# Estimates from a network trained on simulations for real and hypothetical materials

ML-DFT-r2SCAN gives Sr$_{15}$La$_5$Y$_{24}$Sc$_4$ (No. 71) a crystal density of 3.95 g/cm3.
ML-DFT-r2SCAN predicts that Y$_3$CuSiSe$_7$ (No. 173) has an effective longitudinal optical phonon frequency of 24.6 meV.
ML-r2SCAN and PBEsol+U gives Cd$_4$MnSe$_5$ (No. 8) a maximum longitudinal piezoelectric coefficient d$_{33}$* of 5.6 pC/N.
ML-DFT-r2SCAN predicts that CaCoMnP2 (I-4m2) has an elastic constant C$_{33}$ of 61 GPa.